To the reader: each result here is what a machine-learned model estimates the named functional would give, not a calculation or measurement. Some random noise has been added.

For interstitial Co next to interstitial vanadium in monoclinic ZrO2 (P21/c), ML-estimated HSE gives the pair binding energy for neutral defects (positive = bound) as about 0.0 eV.
What does ML-estimated r²SCAN give for the relaxed adhesion energy (work per area to split the interface, minimized over which surface keeps the impurity) of the Fe(110)/Sn-terminated Zr₂SnC(0001) interface after the addition of 6.6e14 atoms/cm² of N (remark: not checked against measurements)? about 1.25 J/m^2.
[ML-estimated HSE] The binding energy Eb (neutral defects, energy released on pairing) for the As(O)–Ga(Mg) complex in magnesium oxide is 5.2 eV.
In this work, the binding energy (positive if they attract) (between neutral defects) for Al on Ge's site next to P on Si's site in zinc-blende SiGe (F-43m, an ordered alloy) at the ML-estimated HSE level is 1.8 eV.
ML-estimated r2SCAN+rVV10 predicts the relaxed interfacial work of separation for the TiAl(101)/polar orthorhombic hafnia-type HfO₂(210) boundary decorated with Mg at an areal density of 7.0 nm^-2 (remark: this method failed a lab check: a work of adhesion's change between two substrates) to be 1.7 J/m^2.
ML-estimated HSE puts the pair dissociation energy (energy needed to split the neutral pair into isolated neutral defects) for an adsorbed Co atom directly beside an added Al atom on top of the layer in 1L MoSe₂ at about 1.5 eV.
